Rough figures, taken from calculations and perturbed at random

We ran approximate r2SCAN on Mo on W moving with a neighbouring V_W in bcc W and found that its long-range migration barrier (in all three dimensions) is 2.17 eV.